Estimated by a model fitted to DFT

| Compound | Functional | Remark | Ideal work of separation [J/m2] |
|---|---|---|---|
| P4/mmm TiAl(001) on I41md NbP(103) | estimated r2SCAN+rVV10 | - | 4.69 |
| Ni(001) on PdSi(111) (MnP structure) | estimated r2SCAN+rVV10 | this method has passed no lab check, and failed one on pairs that react | 4.17 |
| tetragonal MnIr(110)/cubic ZnS(110) | estimated r2SCAN+rVV10 | this method failed a lab check: work of separation | 1.83 |
| orthorhombic YGe(010)/orthorhombic NbB(001) | estimated r2SCAN+rVV10 | - | 3.21 |
| orthorhombic PtGe2(101)/cubic Li(100) | estimated r2SCAN+rVV10 | - | 2.18 |
| I41/a SrWO4(101) on Cmc21 Cs2S3(110) | estimated r2SCAN+rVV10 | - | 0.45 |
| orthorhombic TiSi(110)/cubic K2S(110) | estimated r2SCAN+rVV10 | this method failed a lab check: work of separation | 1.23 |
| P63/mmc BN(0001) on P21/m TiS3(001) | estimated r2SCAN+rVV10 | - | 0.3 |